1. KRb2SbN8 [#3]: ML-r2SCAN shear modulus μ 7.1 GPa
2. TmFePd6 [#123]: ML-r2SCAN shear modulus μ 59 GPa
3. C12H8CoCl4O2 [#14]: ML-r²SCAN+rVV10 shear modulus μ 7.8 GPa
4. Cs2GeW3O12 [#212]: ML-r2SCAN shear modulus μ 83 GPa
5. LiRb2Sr2Cl7 [#139]: ML-r²SCAN+rVV10 shear modulus μ 10.8 GPa
6. ScRh6NB [F-43m]: ML-r2SCAN shear modulus μ 108 GPa
7. PdIn3S6 [#148]: ML-r2SCAN shear modulus μ 23.6 GPa
8. Ge2SiAs2 [#12]: ML-r2SCAN shear modulus μ 25.7 GPa
9. TiRu15Sn4 [#123]: ML-r2SCAN shear modulus μ 111 GPa
10. ErRh2B2C [#139]: ML-r2SCAN shear modulus μ 52 GPa
11. La3Ga8Si3Pt3Au8 [#160]: ML-r2SCAN shear modulus μ 33.4 GPa
12. Na24Er7SbBr48 [P-1]: ML-r²SCAN+rVV10 shear modulus μ 10.8 GPa
13. B4AlS3 [#166]: ML-r2SCAN shear modulus μ 34.9 GPa
14. Zr2CTe [#166]: ML-PBEsol shear modulus μ 94 GPa
15. Mo3C2H [P63/mmc]: ML-r2SCAN shear modulus μ 207 GPa
16. La2NiMnO6 (lanthanum nickel manganese oxide) [#107]: ML-r²SCAN+rVV10 shear modulus μ 87 GPa